Output of a DFT surrogate (not first-principles results)

| formula | symmetry | case | functional | remark | result |
|---|---|---|---|---|---|
| SrAgSCl | R-3m | - | ML-r2SCAN+rVV10 | - | electron effective mass m* 0.37 mₑ |
| cubic LiIrBe2 | Fm-3m | - | ML-DFT (r2SCAN) | - | resistivity ρ at 300 K 9.2 μΩ cm |
| monoclinic Bi4SbAsSe2 | P2/m | - | ML-DFT (r2SCAN) | - | unscreened plasma frequency 5.79 eV |
| Ti2Mn4Ga3 | C2/m | - | ML-DFT (r2SCAN) | - | shear modulus of elasticity 57 GPa |
| rhombohedral Ca4YNb3N8 | R-3m | - | ML-DFT (r2SCAN) | - | B_0 185 GPa |
| tetragonal indium metal (In) | I41/amd | dilute limit of Pd doping | ML-DFT (r2SCAN) | - | ΔH_sol (elemental solute reference) -0.53 eV |
| amorphous As69Ta31 oxynitride with 36% N | - | - | an ML model of a learned potential | - | mass density 5.36 g/cm³ |
| hexagonal KBaPdPO6 | P63mc | (10-10) surface plane | ML-r2SCAN+rVV10 | - | ionization potential (IP) 4.60 eV |
| bilayer LiAs2I4 | - | - | ML-r2SCAN+rVV10 | this method failed a lab check | work of adhesion 0.230 J/m2 |
| orthorhombic YGaO3 | Pnma | O vacancy (v_O) diffusion, ion charge: -2, path: the easiest | ML-HSE06 on a learned potential's paths | - | activation barrier for hopping 0.57 eV |
| triclinic AsTeS2 | P1 | - | ML-r2SCAN+rVV10 | - | shear modulus of elasticity 5.3 GPa |
| monolayer WSe2 in contact with Ti3C2Cl2 | - | - | ML-r2SCAN+rVV10 with HSE06 band edges | this method failed a lab check | electron Schottky barrier 1.14 eV |
| orthorhombic Sm3NSe3 | Pnma | - | ML-hybrid DFT (HSE06) | 4f levels left out | predicted bandgap energy 1.87 eV |
| tetragonal LaFeSn | P4/nmm | - | ML-DFT (r2SCAN) | - | unscreened plasma frequency 1.80 eV |
| rhombohedral Zr2TaTi4Rh2 | R-3m | (02-21) surface plane | ML-DFT (r2SCAN) | - | work function 3.63 eV |
| triclinic CsI2Cl5 | P-1 | (001) surface plane | ML-r2SCAN+rVV10 | - | surface energy σ 0.15 J/m2 |
| In0.4375Ga0.5625As0.625P0.375/Hg0.6875Zn0.125Cd0.1875S heterostructure grown on InP(001) | - | - | ML-HSE06 with spin–orbit coupling | this method failed a lab check | valence band offset ΔE_v (positive if lower in the second layer) 0.63 eV |
| amorphous Se65Ga26Sn9 oxide | - | - | ML-r2SCAN+rVV10 | a learned potential made the glass | mass density 4.39 g/cm³ |
| V3B2 contact on GaAs(110) | - | - | ML-DFT (r2SCAN) | - | interfacial energy 1.56 J/m2 |
| trigonal Sr3Hf2CN6 | P31m | - | ML-DFT (r2SCAN) | - | shear modulus of elasticity 41.8 GPa |
| orthorhombic MnGe7O16 | Immm | - | ML-hybrid DFT (HSE06) | - | static k value 14.2 |
| Ti2Mn2Co4Sb7Au5 | P4/mmm | Mn and Ti on each other's sites, charge: 0 | ML-DFT (r2SCAN) | - | energy required to interchange two atoms on nearby lattice sites 0.30 eV |
| AuScSe2 | R-3m | - | ML-r2SCAN+rVV10 | without LO-TO splitting | highest Γ-point phonon frequency 318 cm^-1 |
| triclinic Tl5GeSb3Te | P1 | (03-1) surface plane | ML-r2SCAN+rVV10 | - | surface energy σ 0.37 J/m2 |